Values estimated by a neural network for real and hypothetical materials (not simulated directly):

Crystal; Space group; Functional; Electron Frohlich coupling
Ba3SrCa2S3O3; C2/m; ML-r2SCAN+rVV10 and r2SCAN; 2.64
Sr6Y3Nb3Zn3BN15; Pmn21; ML-r2SCAN; 1.76